Neural-network predictions for real and hypothetical materials (not calculations)

the NiAl(110)–scheelite-structured CaWO$_4$(112) interface was studied in ML-r²SCAN+rVV10 with HSE06 band edges, where its barrier height Φ$_{Bn}$ equals 1.17 eV.
Al(001) on SrO-ended SrTiO3(001) (cubic perovskite structure) was studied in ML-r²SCAN+rVV10 with HSE06 band edges, where its barrier height Φ$_{Bn}$ equals 0.09 eV.